Surrogate-model predictions

Task: estimate the ML-r²SCAN+rVV10 result for MoO₃ (100) with a GaP (100) overlayer.
Answer: work of separation 0.9 J/m²

Task: estimate the ML-r²SCAN+rVV10 result for Zr₅Te₆ (112̄0) with a RhTe (101̄0) overlayer.
Answer: work of separation 1.3 J/m²

Q: What does ML-r²SCAN+rVV10 give for Rb₂O (111) with a VTc (111) overlayer (remark: this method failed a lab check: work of separation)?
A: The work of separation is 0.6 J/m².

Task: estimate the ML-r²SCAN+rVV10 result for CaMg₂Bi₂ (0001) with an ilmenite-type CaSnO₃ (0001) overlayer.
Answer: work of separation 1.1 J/m²

Q: What does ML-r²SCAN+rVV10 give for Sr (111) on ZnWO₄ (010) (wolframite structure) (remark: this method failed a lab check: a work of adhesion's change between two substrates)?
A: The work of separation is 1.6 J/m².

Q: What does ML-r²SCAN+rVV10 give for triclinic HfZrO₄ (001) [baddeleyite (001)] with a SnSb₂Te₄ (0001) overlayer?
A: The work of separation is 0.4 J/m².

Task: estimate the ML-r²SCAN+rVV10 result for ThOSe (001) with a Ni₃P (110) overlayer (remark: this method failed a lab check: work of separation).
Answer: work of separation 1 J/m²

Task: estimate the ML-r²SCAN+rVV10 result for Pt₂B (0001) with a PrB₆ (111) overlayer.
Answer: work of separation 2.9 J/m²

Q: What does ML-r²SCAN+rVV10 give for NaF (100) with a Mo₃Te₄ (101̄1) overlayer (remark: this method failed a lab check: work of separation)?
A: The work of separation is 0.3 J/m².

Q: What does ML-r²SCAN+rVV10 give for Pna21 ZnGeN2(100) on P63mc AlN(10-10)?
A: The work of separation is 4.7 J/m².

Task: estimate the ML-r²SCAN+rVV10 result for ThSe₂ (101) with a Co₂FeAl (111) overlayer (remark: this method failed a lab check: work of separation).
Answer: work of separation 2 J/m²

Task: estimate the ML-r²SCAN+rVV10 result for RbGeI₃ (110) with a CuBr (110) overlayer.
Answer: work of separation 0.2 J/m²

Task: estimate the ML-r²SCAN+rVV10 result for Pm-3m SmRh(110) on P-3m1 Pr2O2Se(0001) (remark: this method failed a lab check: work of separation).
Answer: work of separation 1.6 J/m²

Q: What does ML-r²SCAN+rVV10 give for Ba₂MgWO₆ (111) with a NiSi₂ (111) overlayer (remark: this method failed a lab check: work of separation)?
A: The work of separation is 1.3 J/m².

Q: What does ML-r²SCAN+rVV10 give for BiO₂ (111̄) with a NbAs₂ (201̄) overlayer (remark: this method failed a lab check: work of separation)?
A: The work of separation is 1.5 J/m².

Task: estimate the ML-r²SCAN+rVV10 result for ZnGeAs₂ (110) with a Fe (110) overlayer (remark: this method failed a lab check: work of separation).
Answer: work of separation 2.6 J/m²

Q: What does ML-r²SCAN+rVV10 give for CuAl (112̄) with a LaSe (100) overlayer?
A: The work of separation is 1.5 J/m².

Q: What does ML-r²SCAN+rVV10 give for ZnAs (001) with a HfH₂ (101) overlayer (remark: this method failed a lab check: work of separation)?
A: The work of separation is 1.5 J/m².

Task: estimate the ML-r²SCAN+rVV10 result for Pd₃Sn (100) with a BaPd (010) overlayer.
Answer: work of separation 2 J/m²

Q: What does ML-r²SCAN+rVV10 give for I-42d AgGaS2(101) on R-3m CuGaO2(01-12)?
A: The work of separation is 1 J/m².

Q: What does ML-r²SCAN+rVV10 give for LaNi₂ (111) with a Ti₂AlC (0001) overlayer?
A: The work of separation is 2.9 J/m².

Task: estimate the ML-r²SCAN+rVV10 result for InBi (001) with a Ni₂B (110) overlayer.
Answer: work of separation 2.7 J/m²

Task: estimate the ML-r²SCAN+rVV10 result for Ce (001) on YF₃ (001) (β-YF3 structure) (remark: this method failed a lab check: a work of adhesion's change between two substrates).
Answer: work of separation 1.3 J/m²

Q: What does ML-r²SCAN+rVV10 give for Cu₃TaSe₄ (100) with a CoPt (001) overlayer (remark: this method failed a lab check: work of separation)?
A: The work of separation is 1.9 J/m².

Task: estimate the ML-r²SCAN+rVV10 result for rhombohedral CuAlO₂ (011̄2) with a Hf₂Ge (211) overlayer (remark: this method failed a lab check: work of separation).
Answer: work of separation 1.7 J/m²

Task: estimate the ML-r²SCAN+rVV10 result for SrMg₂As₂ (0001) with an ErMg (111) overlayer (remark: this method failed a lab check: work of separation).
Answer: work of separation 1.5 J/m²

Q: What does ML-r²SCAN+rVV10 give for Mg₃Sb₂ (101̄1) with a WP₂ (010) overlayer (remark: this method failed a lab check: work of separation)?
A: The work of separation is 0.8 J/m².

Task: estimate the ML-r²SCAN+rVV10 result for I4/mmm SnF4(001) on P42/nmc HgI2(001).
Answer: work of separation 0.2 J/m²

Q: What does ML-r²SCAN+rVV10 give for Pnma MoGe2(001) on P63/mmc Pm(0001)?
A: The work of separation is 3 J/m².

Q: What does ML-r²SCAN+rVV10 give for AlGaN₂ (010) [wurtzite (10-10)] with a cubic TaN (100) overlayer (remark: this method failed a lab check: work of separation)?
A: The work of separation is 2.6 J/m².

Q: What does ML-r²SCAN+rVV10 give for PdTe₂ (0001) with a β-W (110) overlayer?
A: The work of separation is 2.7 J/m².

Task: estimate the ML-r²SCAN+rVV10 result for IrO₂ (100) with an YAg (110) overlayer.
Answer: work of separation 4.5 J/m²